Estimates for ideal, clean interfaces

* tetragonal GeO2 (110)/PbS (100) interface: ML-estimated r2SCAN+rVV10 work of separation 0.5 J m-2
* CuAu (101)/Mo2N (001) interface: ML-estimated r2SCAN+rVV10 work of separation 2.8 J m-2
* ScS (100)/Cu3Ge (001) interface: ML-estimated r2SCAN+rVV10 work of separation 1.4 J m-2
* KMgF3 (100)/AlGaAs2 (100) [zincblende (110)] interface: ML-estimated r2SCAN+rVV10 work of separation 0.4 J m-2
* HoTe (100)/K2PtCl4 (001) interface: ML-estimated r2SCAN+rVV10 (remark: this method failed a lab check: work of separation) work of separation 0.4 J m-2
* NaHF2 (01-12)/MgCN2 (01-12) interface: ML-estimated r2SCAN+rVV10 work of separation 0.9 J m-2
* I4/mmm TiH2(101) on Pnma Sr2Si(001): ML-estimated r2SCAN+rVV10 (remark: this method failed a lab check: work of separation) work of separation 1 J m-2
* Fm-3m Ir2P(111) on P63/mcm Zr5Al3C(10-11): ML-estimated r2SCAN+rVV10 work of separation 4 J m-2
* FeP2 (101)/Na2S5 (110) interface: ML-estimated r2SCAN+rVV10 work of separation 0.7 J m-2
* SiO2 (100) [P41212]/Sr3SiO (100) interface: ML-estimated r2SCAN+rVV10 work of separation 3.1 J m-2
* MnAs (10-10)/Nb2AlC (0001) interface: ML-estimated r2SCAN+rVV10 work of separation 3.2 J m-2
* body-centered cubic W (111)/TiSi2 (111) [Fddd] interface: ML-estimated r2SCAN+rVV10 work of separation 4.6 J m-2
* I4/mcm W5Si3(110) on Im-3m V(110): ML-estimated r2SCAN+rVV10 work of separation 5.2 J m-2
* CuAl (11-2)/Hf3AlN (010) interface: ML-estimated r2SCAN+rVV10 work of separation 3.9 J m-2
* La(111) on CeO2(110) (fluorite structure): ML-estimated r2SCAN+rVV10 (remark: this method failed a lab check: a work of adhesion's change between two substrates) work of separation 2.6 J m-2
* P63/mmc Er(0001) on Cmcm Fe3Al2Si4(001): ML-estimated r2SCAN+rVV10 work of separation 3.9 J m-2
* Sr3SnO (100)/SiO2 (001) [P41212] interface: ML-estimated r2SCAN+rVV10 (remark: this method failed a lab check: work of separation) work of separation 2.9 J m-2
* R-3m Sb2Te3(0001) on P63/mmc BaAgSb(0001): ML-estimated r2SCAN+rVV10 work of separation 0.5 J m-2
* Pd7Se4 (100)/ScB2 (11-20) interface: ML-estimated r2SCAN+rVV10 work of separation 3.7 J m-2
* TeO3 (0001)/GaPO4 (0001) interface: ML-estimated r2SCAN+rVV10 work of separation 2.4 J m-2
* Im-3m Li(110) on Pm-3m LaB6(111): ML-estimated r2SCAN+rVV10 work of separation 1.4 J m-2
* TbHg (111)/B6P (01-12) interface: ML-estimated r2SCAN+rVV10 (remark: this method failed a lab check: work of separation) work of separation 3 J m-2
* Au (111)/NbPd3 (101) interface: ML-estimated r2SCAN+rVV10 work of separation 3.8 J m-2
* Pnma Cr3C(001) on P63/mmc Be(10-11): ML-estimated r2SCAN+rVV10 work of separation 5 J m-2